Estimated by a model fitted to DFT

Q: What does estimated r2SCAN+rVV10 give for Ag2F (10-10) covered by VN (100)?
A: The work of separation W_sep is 1.8 J m-2.

Q: What does estimated r2SCAN+rVV10 give for rhombohedral InSe (0001) covered by MoC (10-10) (remark: this method failed a lab check: work of separation)?
A: The work of separation W_sep is 0.3 J m-2.

Q: What does estimated r2SCAN+rVV10 give for TlCl (110) covered by Ir2Si (010) (remark: this method failed a lab check: work of separation)?
A: The work of separation W_sep is 0.9 J m-2.

Task: estimate the estimated r2SCAN+rVV10 result for LaLuO3 (100) covered by SmRh (110) (remark: this method failed a lab check: work of separation).
Answer: work of separation W_sep 1.8 J m-2

Q: What does estimated r2SCAN+rVV10 give for ThRh3 (100) covered by TiN (100)?
A: The work of separation W_sep is 4 J m-2.

Task: estimate the estimated r2SCAN+rVV10 result for P63/mmc Nb2AlC(0001) on Cmcm ScGe(111).
Answer: work of separation W_sep 3.6 J m-2

Task: estimate the estimated r2SCAN+rVV10 result for P63/mmc Tm(10-10) on Fm-3m RbF(100) (remark: this method failed a lab check: work of separation).
Answer: work of separation W_sep 0.6 J m-2

Q: What does estimated r2SCAN+rVV10 give for Im-3m V(100) on Fm-3m NaF(100) (remark: this method failed a lab check: work of separation)?
A: The work of separation W_sep is 0.4 J m-2.

Task: estimate the estimated r2SCAN+rVV10 result for Bi2MgO6 (100) covered by Mo3Al2C (100) (remark: this method failed a lab check: work of separation).
Answer: work of separation W_sep 4.8 J m-2

Q: What does estimated r2SCAN+rVV10 give for YP (100) covered by Bi (0001)?
A: The work of separation W_sep is 0.6 J m-2.

Q: What does estimated r2SCAN+rVV10 give for Th (100) covered by Ti5Al2C3 (0001)?
A: The work of separation W_sep is 2.7 J m-2.

Task: estimate the estimated r2SCAN+rVV10 result for RbH (100) covered by Nb4O5 (101) (remark: this method failed a lab check: work of separation).
Answer: work of separation W_sep 1.2 J m-2

Task: estimate the estimated r2SCAN+rVV10 result for NiAs (10-11) covered by V8N (100).
Answer: work of separation W_sep 4.3 J m-2

Q: What does estimated r2SCAN+rVV10 give for P212121 BaSiO3(001) on Pc Ag2ZnSiO4(010)?
A: The work of separation W_sep is 1.1 J m-2.

Q: What does estimated r2SCAN+rVV10 give for the Rh (001)/V-terminated SrVO3 (001) interface (remark: this method has passed no lab check, and failed one on pairs that react)?
A: The work of separation W_sep is 2.2 J m-2.

Q: What does estimated r2SCAN+rVV10 give for Pnma YCuS2(001) on P-3m1 Er2O2Se(0001)?
A: The work of separation W_sep is 0.6 J m-2.

Task: estimate the estimated r2SCAN+rVV10 result for the Ni (001)/4H-structured SiC (11−20) interface (remark: this method failed its lab check).
Answer: work of separation W_sep 3.8 J m-2

Task: estimate the estimated r2SCAN+rVV10 result for K (111) covered by NbPd3 (001).
Answer: work of separation W_sep 1.3 J m-2

Q: What does estimated r2SCAN+rVV10 give for P6/mmm TaB2(0001) on P4/mmm CoPt(100)?
A: The work of separation W_sep is 5.9 J m-2.

Q: What does estimated r2SCAN+rVV10 give for Ga (001) covered by Rh (111)?
A: The work of separation W_sep is 3.7 J m-2.

Q: What does estimated r2SCAN+rVV10 give for RuSb2 (110) covered by LaRu2 (110) (remark: this method failed a lab check: work of separation)?
A: The work of separation W_sep is 2.5 J m-2.

Task: estimate the estimated r2SCAN+rVV10 result for Fm-3m Co2MnSi(111) on I4/mmm ZrH2(101).
Answer: work of separation W_sep 3.1 J m-2

Q: What does estimated r2SCAN+rVV10 give for Cu (111) covered by Hf2Ge (101)?
A: The work of separation W_sep is 3.2 J m-2.

Task: estimate the estimated r2SCAN+rVV10 result for Pm-3m HoTl(110) on I-42d AgInTe2(110) (remark: this method failed a lab check: work of separation).
Answer: work of separation W_sep 1.4 J m-2

Q: What does estimated r2SCAN+rVV10 give for CsCuO (100) covered by NdMg2 (110) (remark: this method failed a lab check: work of separation)?
A: The work of separation W_sep is 1 J m-2.

Q: What does estimated r2SCAN+rVV10 give for KNO3 (11-20) covered by HfB2 (0001) (remark: this method failed a lab check: work of separation)?
A: The work of separation W_sep is 4.8 J m-2.

Task: estimate the estimated r2SCAN+rVV10 result for I4/mmm HfH2(101) on Fddd RuAl2(101) (remark: this method failed a lab check: work of separation).
Answer: work of separation W_sep 2.6 J m-2

Task: estimate the estimated r2SCAN+rVV10 result for CaCO3 (10-14) covered by trigonal SiO2 (10-10).
Answer: work of separation W_sep 2 J m-2

Task: estimate the estimated r2SCAN+rVV10 result for BeS (110) covered by Cu3TaSe4 (110).
Answer: work of separation W_sep 0.5 J m-2

Q: What does estimated r2SCAN+rVV10 give for cubic La (110) covered by MnIr (101)?
A: The work of separation W_sep is 2.9 J m-2.

Q: What does estimated r2SCAN+rVV10 give for SrTiO3 (110) covered by Rh2P (110) (remark: this method failed a lab check: work of separation)?
A: The work of separation W_sep is 1.2 J m-2.

Q: What does estimated r2SCAN+rVV10 give for hexagonal C (0001) covered by TiAl (001)?
A: The work of separation W_sep is 2.1 J m-2.